- Cs<sub>3</sub>Sc<sub>2</sub>I<sub>9</sub> in P6<sub>3</sub>/mmc: ML-r²SCAN+U+rVV10 estimated band gap 2.29 eV
- HfGe contact to InAlP<sub>2</sub>(001): ML-r²SCAN with HSE06 band edges (remark: this method failed a lab check) electron barrier 1.04 eV
- Na(110) on ZrO2(210) (polar orthorhombic hafnia structure): ML-r²SCAN+rVV10 with HSE06 band edges electron barrier 0.85 eV
- In<sub>7</sub>GaO<sub>12</sub> in C2/c: ML-r2SCAN meta-GGA static dielectric constant 12.0
- C5H2AgN5 in Pna21: ML-r²SCAN+rVV10 electron effective mass 6.0 electron masses
- Ti<sub>9</sub>Al<sub>10</sub>Cu<sub>12</sub>Si<sub>6</sub>Au<sub>14</sub> in P-6: ML-r2SCAN meta-GGA phonon-limited resistivity at 300 K 63 μΩ cm
- Fm-3m La(111) on F-43m InAs(111)A: ML-r²SCAN+rVV10 (remark: this method failed a lab check) work of separation 2.35 J/m²
- Hf<sub>3</sub>Sc<sub>3</sub>Cu<sub>4</sub>Si<sub>6</sub> in I4/mmm: ML-r2SCAN meta-GGA formation energy -0.70 eV per atom